Estimates, from a fitted model

Columns: ML-estimated enthalpy of formation [eV/atom]; ML-estimated volume per atom [Å³]; ML-estimated Young modulus [GPa]
Al$_{3}$O$_{2}$: -2.18 11.63 199
Si$_{2}$O$_{3}$ (silicon sesquioxide): -2.74 14.16 77
RbSe: -1.09 39.7 19.3
Mo$_{5}$Te$_{6}$: -0.28 25.0 39.3
FeI: -0.27 26.3 30.7
BiCl$_{3}$F$_{6}$: -1.24 18.94 18.0
Ti$_{0.7}$Al$_{0.3}$: -0.28 16.73 151
Ta3Cl8: -1.44 22.9 41.0
CsSm$_{0.63}$Pb$_{0.37}$Br$_{3}$: -1.96 38.9 21.0
Nb$_{4}$Na$_{6}$Te$_{25}$: -0.48 31.5 28.4
ReKS$_{4}$: -0.67 25.6 21.4
HgRb$_{4}$Br$_{6}$: -1.64 36.8 15.4
Fe$_{4}$V$_{6}$Ba$_{3}$O$_{24}$: -2.44 14.18 89
CuSiF$_{6}$ (copper fluorosilicate): -2.85 11.67 60
Ga$_{2}$Si$_{5}$: 0.00 18.86 124
Ce$_{3}$Sb$_{7}$: -0.88 28.5 89
NaScRb$_{2}$Cl$_{6}$: -2.37 27.9 31.2
K$_{0.92}$Cs$_{0.08}$Cl: -2.27 32.2 22.3
InGeBr4Cl3: -0.97 31.9 16.1
K$_{4}$PF$_{9}$: -3.09 15.90 28.1
CrKBrO$_{3}$: -1.75 20.0 20.8
LiSrN: -0.60 17.35 76
MoSr$_{3}$O$_{6}$: -2.85 14.56 135
La$_{2}$O$_{2}$Nb$_{2}$: -1.97 18.27 135
RhMgAg$_{2}$F$_{7}$: -2.11 13.07 62
FeCaSiO$_{4}$F: -2.93 11.51 151
PrOF: -4.16 15.18 153
MgBiO$_{3}$: -1.88 12.41 160
Dy$_{2}$CsBr$_{7}$: -2.18 35.3 18.4
In$_{2}$Sb$_{2}$TeO$_{5}$: -1.41 17.89 65
Hf$_{3}$O$_{5}$: -3.65 12.06 241
GaFeIr$_{2}$: -0.33 13.60 220